These calculated values have been blurred a little, so none is exact

* α-Al2O3, Cl(O) diffusing via V(O) [+1]: approximate r2SCAN (remark: At the highest saddle the closed shell isn't the lowest electronic state) migration barrier (within the (0 0 1) plane) 4.68 eV
* sphalerite-type CdTe, Na on the Cd sublattice adjacent to a single Cd vacancy: approximate HSE06 binding energy for all-neutral constituents 0.63 eV
* 4H-SiC, C on Si's site next to S on C's site: approximate HSE06 (remark: C_Si–S_C can rearrange into a lower defect) pair binding energy for a Fermi level at mid-gap 0.98 eV
* monoclinic HfO2, Ca on Hf's site next to Ta on Hf's site: approximate HSE06 binding energy of the complex formed via Ca_Hf(-2) + Ta_Hf(-1) → Ca_Hf–Ta_Hf(-3) -0.47 eV
* BN [F-43m], first-neighbour pair formed by an empty N lattice site and a single C atom replacing N: approximate HSE06 (remark: C_N–v_N can rearrange into a lower defect) location of ε(-1/-2) above the valence band edge 6.02 eV
* crystalline InGaZnO4, with Ga and Zn ordered in rows, V_O-V_O complex: approximate HSE06 binding energy (positive if they attract) (v_O(0) + v_O(+2) → v_O–v_O(+2)) 1.08 eV
* HfZrO4 [Pc], V_Zr-H_i pair, an ordered alloy: approximate HSE06 (remark: the host may rearrange around v_Zr–H_i(0)) energy of the 0/-1 transition above the valence band top 1.54 eV
* α-quartz SiO2, B on Si's site next to interstitial H: approximate HSE06 (remark: B_Si–H_i(-2) is lower with its parts further apart; the host may rearrange around B_Si–H_i(-2)) fixed-charge binding energy for B_Si(-1) + H_i(-1) → B_Si–H_i(-2) -1.17 eV
* silicon, N on Si's site next to N on Si's site: approximate HSE06 equilibrium binding energy at the valence band's top 1.6 eV